In place of calculations or measurements, all entries below give a machine-learned model's estimate of what the named method would yield. Some random noise has been added.

Question: For Mo(110) on rock salt-type NbC(001) with 8.0e14 atoms/cm² of N between them (remark: this method has passed no lab check, and failed one on pairs that react), what is the work of adhesion (energy per area to part the interface into relaxed surfaces, leaving the impurity where the energy is lower) in ML-estimated r2SCAN+rVV10? Answer: 1.8 J/m².
The value we adopt for the ML-estimated HSE06 complex binding energy (sum of the two neutral formation energies minus that of the neutral pair) of Se on the Ge sublattice and Se on the Ge sublattice side by side in Ge (Fd-3m) is 1.4 eV.
The short answer is that the ML-estimated HSE06 association energy (energy released on pairing, with all species neutral) for an extra Mo atom between lattice sites and Ni on a host lattice site on neighbouring sites in germanium is 2.2 eV.
We report the ML-estimated r2SCAN dopant segregation energy (best interface site relative to the semiconductor interior, negative if the interface is preferred) for a single vanadium interstitial at an interface site in the TiSi2/Ge(110) stack (remark: an idealized interface) as -2.7 eV.
Going by ML-estimated r2SCAN+rVV10, the relaxed separation work for Ti-ended Ti2AlC(0001) (211 MAX structure) coated with Ca(111), with S at an areal density of 11.4 nm^-2 at the boundary (remark: this method has passed no lab check, and failed one on pairs that react) should be about 1.94 J/m2.
Using ML-estimated r2SCAN, we find that the energy of segregation (dopant at the optimal interface site minus dopant in the semiconductor) for Mg at a site normally held by Si in the interfacial region of Nb6C5 (relaxed from COD 1536531)/Si(111) (remark: an idealized interface) is -3.6 eV.
For a system consisting of the 1NN complex of one Cd atom in place of a host Si atom with a single B atom replacing Si in Si (Fd-3m), the ML-estimated HSE06 pair binding energy (energy of the isolated neutral defects minus that of the neutral pair) is 0.5 eV.
Checked the ML-estimated HSE06 total neutral-cluster binding energy for a dopant-vacancy complex of composition AsMgV in Si and got 4.64 eV.
When an overlayer of NiAl(110) on Mo5Si3(101) (W5Si3 structure) with 0.17 ML of O at the buried interface (remark: this method has passed no lab check, and failed one on pairs that react) is treated with ML-estimated r2SCAN+rVV10, the work of adhesion (energy per area to part the interface into relaxed surfaces, leaving the impurity where the energy is lower) is 2.5 J/m2.
Going by ML-estimated r2SCAN, the interfacial segregation energy for substitutional Zn on the Si site at the boundary between Si(110) and a film of PtGe2 (CaCl2 type) (remark: an idealized interface) should be about -1.58 eV.
The ML-estimated r2SCAN prediction for the segregation energy (final minus initial energy as the dopant leaves the semiconductor interior for the best interface site) of Mg on the Si sublattice at the boundary between Si(110) and a film of Be (remark: an idealized interface) is -2.6 eV.
For the Zr interstitial added to the vacancy-centred BiV cluster in silicon, ML-estimated HSE06 gives the incremental binding energy (separate cluster and interstitial minus the combined complex, all neutral) as 3.18 eV.
Result for the Na_i defect at the junction of Cu and Si(001) (remark: an idealized interface), ML-estimated r2SCAN level, bulk-to-interface segregation energy: -1.57 eV.
